Estimates, from a fitted model

Table. ML-estimated energy gap [eV].
Ge0.69Ir0.31O2 | 1.52
Rb2La1.97Gd0.03Ce3O10 | 3.70
Zn0.15Ca2.85Ga2Te6 | 1.05
Ga0.9Hg0.1Sb0.8Se0.2 | 0.73
Zr0.94Hf0.06S2 | 1.79
In0.96Cs0.04Hg7S6Cl5 | 2.48
K8Sn6GeO12 | 2.64
InP0.88Sb0.12 | 1.07
Sb2S0.1Se2.9 | 1.16
Rb4P3Se2I9Cl12 | 2.22
Na2HgGeS4 | 2.62
K2Pr2Ti3S10 | 1.14
Li6BaSe4 | 3.33
Ba3GdGaS6 | 3.12
HoInO3 | 3.72
LaYSeO2 | 3.47